Machine-learning estimates, not calculations

Q: What does estimated r2SCAN+rVV10 give for TaNi2(110) [I4/mmm] on top of OsP2(010) [Pnnm] (remark: this method failed a lab check: work of separation)?
A: The work of separation W_sep is 3.8 J m-2.

Q: What does estimated r2SCAN+rVV10 give for P21/m Pt6Si5(001) on Fm-3m Ni(111)?
A: The work of separation W_sep is 4.16 J m-2.

Task: estimate the estimated r2SCAN+rVV10 result for Cr5B3(001) [I4/mcm] on top of Ag(100) [Fm-3m].
Answer: work of separation W_sep 3.03 J m-2

Task: estimate the estimated r2SCAN+rVV10 result for NiB(010) [Cmcm] on top of Cs2SnCl6(100) [Fm-3m] (remark: this method failed a lab check: work of separation).
Answer: work of separation W_sep 0.2 J m-2

Q: What does estimated r2SCAN+rVV10 give for Ti3Se4(10-10) [P63/m] on top of FeNi3(100) [Pm-3m]?
A: The work of separation W_sep is 2.12 J m-2.

Q: What does estimated r2SCAN+rVV10 give for Mo5Si3(110) [I4/mcm] on top of TiRu(110) [Pm-3m]?
A: The work of separation W_sep is 4.48 J m-2.

Task: estimate the estimated r2SCAN+rVV10 result for P-3m1 MgBe2N2(0001) on Fd-3m C(100).
Answer: work of separation W_sep 1.71 J m-2

Task: estimate the estimated r2SCAN+rVV10 result for Ti2O(0001) [P-3m1] on top of ThCu2P2(0001) [P-3m1] (remark: this method failed a lab check: work of separation).
Answer: work of separation W_sep 3.34 J m-2

Q: What does estimated r2SCAN+rVV10 give for Ba2NF(10-14) [R-3m] on top of Mg2Si(111) [Fm-3m]?
A: The work of separation W_sep is 1.02 J m-2.

Q: What does estimated r2SCAN+rVV10 give for Nb(110) on C(001) (diamond structure) (remark: this method failed its lab check)?
A: The work of separation W_sep is 4.27 J m-2.

Q: What does estimated r2SCAN+rVV10 give for Ni3N(0001) [P6322] on top of CoGe2(111) [Cmce]?
A: The work of separation W_sep is 3.42 J m-2.

Task: estimate the estimated r2SCAN+rVV10 result for the Zr(0001)/TiAl-terminated antiperovskite-structured Ti3AlC(001) interface (remark: this method has passed no lab check, and failed one on pairs that react).
Answer: work of separation W_sep 3.52 J m-2

Q: What does estimated r2SCAN+rVV10 give for In(001) [I4/mmm] on top of RbSmSe2(10-11) [R-3m] (remark: this method failed a lab check: work of separation)?
A: The work of separation W_sep is 0.38 J m-2.

Task: estimate the estimated r2SCAN+rVV10 result for LiPd(10-11) [P-6m2] on top of TiSi2(010) [Fddd].
Answer: work of separation W_sep 2.65 J m-2

Task: estimate the estimated r2SCAN+rVV10 result for Be(10-10) [P63/mmc] on top of V2O5(001) [P21/m] (remark: this method failed a lab check: work of separation).
Answer: work of separation W_sep 1.93 J m-2

Q: What does estimated r2SCAN+rVV10 give for LaH2(111) [Fm-3m] on top of NdOBr(001) [P4/nmm] (remark: this method failed a lab check: work of separation)?
A: The work of separation W_sep is 0.48 J m-2.

Q: What does estimated r2SCAN+rVV10 give for ZrSi2(010) [Cmcm] on top of MnAs(10-10) [P63/mmc]?
A: The work of separation W_sep is 2.07 J m-2.

Q: What does estimated r2SCAN+rVV10 give for KErTe2(0001) [R-3m] on top of Fe2O3(0001) [R-3c]?
A: The work of separation W_sep is 0.8 J m-2.

Task: estimate the estimated r2SCAN+rVV10 result for AgMg(110) on TiB(210) (FeB structure) (remark: this method has passed no lab check, and failed one on pairs that react).
Answer: work of separation W_sep 2.37 J m-2

Q: What does estimated r2SCAN+rVV10 give for ZrSi2(021) [Cmcm] on top of BaMoO3(110) [Pm-3m]?
A: The work of separation W_sep is 1.52 J m-2.

Task: estimate the estimated r2SCAN+rVV10 result for P-3m1 MgO2H2(0001) on R-3m Sr3V2O8(0001).
Answer: work of separation W_sep 0.97 J m-2

Task: estimate the estimated r2SCAN+rVV10 result for Fm-3m Au(110) on I4/mcm Cr5B3(112).
Answer: work of separation W_sep 3.44 J m-2

Task: estimate the estimated r2SCAN+rVV10 result for Pm-3n V3Sb(111) on Fm-3m ZrO2(111) (remark: this method failed a lab check: work of separation).
Answer: work of separation W_sep 2.08 J m-2

Task: estimate the estimated r2SCAN+rVV10 result for CoGa3(001) [P42/mnm] on top of CaTe(100) [Fm-3m] (remark: this method failed a lab check: work of separation).
Answer: work of separation W_sep 1.08 J m-2